Surrogate-model predictions

At the surrogate HSE06 level, Lu substituting for Hf with a single Na interstitial as its nearest neighbour in m-HfO2 shows a binding energy (positive if they attract) (Lu_Hf(-1) + Na_i(-1) → Lu_Hf–Na_i(-2)) of 0.03 eV.

According to ML-estimated HSE06, interstitial Be in the first coordination shell of an extra Ni atom between lattice sites in wurtzite GaN has a neutral binding energy of 0.67 eV.

According to ML-estimated HSE06, the Sc_Si-Te_C pair in 4H-SiC (P63mc) has a pair binding energy at total charge +2 of 0.99 eV.

At the ML-predicted HSE06 level, the 1NN complex of an interstitial Cu atom with As on the Si sublattice in Si-I shows a fixed-charge binding energy for As_Si(+1) + Cu_i(0) + e⁻ → As_Si–Cu_i(0) of 0.43 eV.

According to estimated HSE06, Ca replacing a Si atom paired with a Mg atom occupying a Si site in alpha-quartz SiO2 (P3221) has a binding energy of the neutral pair of 3.9 eV.